Values estimated by a neural network:

We ran ML-r²SCAN with HSE06 band edges on Al on the Si site in monoclinic LiAlSi [P2, #3] (remark: further charges may be stable) and found that its (0/−1) thermodynamic transition level above the valence band edge is 0.02 eV.

We ran an ML model of a learned potential on amorphous Si47Al45Ta8 oxide and found that its mass density is 2.89 g/cm3.

We ran ML-r²SCAN on a dilute Ru solute in Zr [P63/mmc] and found that its heat of solution ΔH_sol from the pure element is 0.43 eV.

We ran ML-HSE06 on hexagonal LiBH4 [P6_3mc, #186] and found that its optical permittivity ε_opt is 2.40.

We ran ML-r²SCAN with HSE06 band edges on a substitutional Al impurity at the O site in rhombohedral RbSn2(PO4)3 [R-3, #148] (in the growth that favours it most) (remark: further charges may be stable) and found that its defect formation energy with EF halfway between the VBM and CBM is 4.24 eV.

When amorphous SiO2/HfO2 with an oxide layer of 75% Na and 25% Ta is calculated with ML-r²SCAN (remark: a learned potential made the glass; this method failed a lab check; the HfO2 is largely crystalline), the threshold voltage shift is -1.332 V.

We ran ML-r²SCAN+rVV10 on Pt (001) deposited on LaGaO3 (100) (remark: this method failed a lab check) and found that its work of separation is 1.61 J/m2.

We ran ML-HSE06 with spin–orbit coupling on an InP/HgZnSe (Hg fraction 0.3125) heterostructure on MgS0.5Se0.375Te0.125(001) (remark: this method failed a lab check) and found that its ΔEv (first layer relative to the second layer) is 0.13 eV.